Estimates, from a fitted model

# ML-estimated highest optical phonon frequency [meV]; ML-estimated Debye θ [kelvin]; ML-estimated melting point [K]
K2ZnSnTe4 26.1, 150, 1000
Y3FeO6 83.0, 500, 2200
CSeI2O 191, 120, 450
Rb2AgBiBr6 (No. 225) 22.4, 140, 790
LaZnO3 80.0, 400, 1800
CuS2Cl 53.2, 230, 530
P42/mnm Cs2K2WO5 100.0, 200, 1100
Hg(YbSe2)2 25.2, 170, 1400
Tm2CoRuO6 80.8, 390, 1800
K0.1702H0.2898GeO2 (No. 58) 195, 410, 1100
TiRhSb (No. 216) 29.1, 330, 1800
CsAgN2 189, 150, 690
KCClPt 185, 180, 860
Eu2AsCl 20.5, 210, 1600
Ce23C6 40.9, 180, 1200
Cs0.25Rb0.75PrW2O8 116, 300, 1500